Neither calculated nor measured, every value below is a machine-learned model's estimate of what the named method would find. Some random noise has been added.

With ML-predicted r2SCAN+rVV10, the relaxed work of separation (cost per unit area of detaching the film, with the impurity on the more favourable face) for Cu(001) on ruthenium diboride-type RuB2(110) with 3/4 ML of O trapped beneath the film (remark: this method has passed no lab check, and failed one on pairs that react) is 1.5 J/m².
For the pair binding energy (neutral charge states, negative if unbound) of Sc at a site normally held by Hf with the As-on-Zr substitution as its nearest neighbour in Hf0.5Zr0.5O2 in hafnia's polar orthorhombic form, with Hf and Zr in alternate (001) planes, ML-predicted HSE06 yields 5.07 eV.
Evaluating the relaxed work of adhesion for the interface between W(110) and WC-ended ζ-Fe2N-type W2C(110) containing N at an areal density of 2.5 nm^-2 (remark: not checked against measurements) with ML-predicted r2SCAN gives about 4.0 J/m².
Applied to the Au(111)/zinc blende-type SiC(110) interface with C at a dose of 6.4e14 cm^-2 (remark: not checked against measurements), ML-predicted r2SCAN gives the relaxed work of adhesion as 0.6 J/m2.
When the amorphous B0.9Hf0.1O1.55/Si(001) interface with an extra Hf atom between lattice sites (remark: an idealized interface; a learned potential made the glass) is treated with ML-predicted r2SCAN, the dopant segregation energy is -1.05 eV.
Q: What is the ML-predicted HSE06 neutral-pair binding energy (positive when the pair is more stable than its separate neutral parts) for the nearest-neighbour pair of Ru at an interstitial site and the Sb_Y substitutional defect in bixbyite Y2O3? A: 2.0 eV.
Method: ML-predicted r2SCAN; property: relaxed adhesion energy (work per area to split the interface, minimized over which surface keeps the impurity); structure: YTaO4(-111) (M′-fergusonite structure) coated with Cd(0001), with 9.4e14 C atoms per square centimetre at the boundary (remark: not checked against measurements); value: about 0.08 J/m².
